These calculated values have been blurred a little, so none is exact.

The approximate r2SCAN+rVV10 data give the work of separation for the FeB-type ZrGe(110)/tetragonal BaTiO$_3$(110) interface (remark: this method failed a lab check: work of separation) as 1.40 J/m².
With exchange and correlation described by approximate r2SCAN+rVV10, the work of separation for the cubic Bi$_4$Si$_3$O$_{12}$(110)/orthorhombic BaPdS$_2$(010) interface is about 0.70 J/m².
Q: What is the approximate r2SCAN+rVV10 work of separation for the tetragonal CuAlS$_2$(110)/monoclinic ScTaO$_4$(110) interface? A: about 1.4 J/m².
The short answer is that the approximate r2SCAN+rVV10 work of separation for P41212 Ti5Si4(001) on I4/mmm OsAl2(001) (remark: this method failed a lab check: work of separation) is 2.93 J/m².
Going by approximate r2SCAN+rVV10, the work of separation for Ir(111) on MgAl2O4(001) (spinel structure) (remark: this method failed a lab check: a work of adhesion's change between two substrates) should be about 1.13 J/m².
